Surrogate-model predictions

Pnnm OsAs2(010) on C2/m Al2O3(100) / estimated r²SCAN+rVV10 / work of separation 0.47 J/m²
MgF₂(110)–Cu₃Au(111) interface / estimated r²SCAN+rVV10 (remark: this method failed a lab check: a work of adhesion's change between two substrates) / work of separation 0.53 J/m²
tetragonal TaAs(103) grown on cubic Rb₂Se(110) / estimated r²SCAN+rVV10 (remark: this method failed a lab check: work of separation) / work of separation 0.68 J/m²
P6/mmm YB2(10-10) on Fm-3m CaF2(110) / estimated r²SCAN+rVV10 (remark: this method failed a lab check: work of separation) / work of separation 1.3 J/m²
Fdd2 Y3Ge5(010) on Im-3m Nb(110) / estimated r²SCAN+rVV10 / work of separation 2.97 J/m²
tetragonal InGaAs₂(001) [zincblende (100)] grown on tetragonal Ba₄As₂O(001) / estimated r²SCAN+rVV10 / work of separation 1.1 J/m²
P63/mmc V2AlC(0001) on F-43m ZnTe(100) / estimated r²SCAN+rVV10 (remark: this method failed a lab check: work of separation) / work of separation 2.21 J/m²
Pm-3m SrTl(100) on Fd-3m ZrW2(100) / estimated r²SCAN+rVV10 / work of separation 2.88 J/m²
SiC(110) (F4̄3m) grown on cubic InSb(110) / estimated r²SCAN+rVV10 / work of separation 1.2 J/m²
tetragonal CuAl₂(110) grown on trigonal PtSe₂(0001) / estimated r²SCAN+rVV10 / work of separation 0.83 J/m²
Fm-3m Ca(100) on P63/mmc Co(0001) / estimated r²SCAN+rVV10 / work of separation 2.54 J/m²
pyrite-type PdSb₂(111) grown on B2 ErMg(111) / estimated r²SCAN+rVV10 / work of separation 3.18 J/m²